Estimated by a model fitted to DFT

compound	functional	remark	work of separation [J m-2]
ZnF2 (110) [P42/mnm]/NdOCl (001) [P4/nmm] stack	surrogate r²SCAN+rVV10	-	0.68
TiSi (110) [Pnma]/WC (11-20) [P-6m2] stack	surrogate r²SCAN+rVV10	-	3.88
Fd-3m Ti2C(100) on Pm-3m VTc(110)	surrogate r²SCAN+rVV10	-	4.19
Fm-3m Ca(111) on Im-3m Mo(111)	surrogate r²SCAN+rVV10	-	2.36
RuB2 (110) [Pmmn]/FePt (101) [P4/mmm] stack	surrogate r²SCAN+rVV10	-	3.82
I41/amd YSi2(001) on P63mc InN(10-10)	surrogate r²SCAN+rVV10	this method failed a lab check: work of separation	1.94
Ca4Sb2O (001) [I4/mmm]/Ag2GeO3 (001) [P212121] stack	surrogate r²SCAN+rVV10	-	1.51
C2/m TaTe2(20-1) on Im-3m Mo(110)	surrogate r²SCAN+rVV10	-	1.89
SiTe2 (0001) [P-3m1]/Sb2S3 (100) [Pnma] stack	surrogate r²SCAN+rVV10	this method failed a lab check: work of separation	0.21
Pnnm Pd2B(010) on P-3m1 SnS2(0001)	surrogate r²SCAN+rVV10	this method failed a lab check: work of separation	1.06
Cu (100) [Fm-3m]/SiO2 (001) [P43212] stack	surrogate r²SCAN+rVV10	this method failed a lab check: work of separation	1.88
Ta5B6 (010) [Cmmm]/Hf3AlN (001) [Cmcm] stack	surrogate r²SCAN+rVV10	-	4.5
Nb5Si3 (101) [I4/mcm]/InGaN2 (010) [Pmc21] [wurtzite (10-10)] stack	surrogate r²SCAN+rVV10	this method failed a lab check: work of separation	3.1
NbSi2 (0001) [P6222]/In (101) [I4/mmm] stack	surrogate r²SCAN+rVV10	-	1.84
ZrMo2 (110) [Fd-3m]/Sr3P2O8 (01-12) [R-3m] stack	surrogate r²SCAN+rVV10	this method failed a lab check: work of separation	1.63
I4/m Ta4N5(001) on Fm-3m SrTe(100)	surrogate r²SCAN+rVV10	this method failed a lab check: work of separation	1.04